Estimates, from a fitted model

We take the ML-estimated band gap energy of Sc0.09Zr0.91O1.9259 to be 4.9 eV.
We take the ML-estimated band gap energy of BiOBr0.7I0.3 to be 2.1 eV.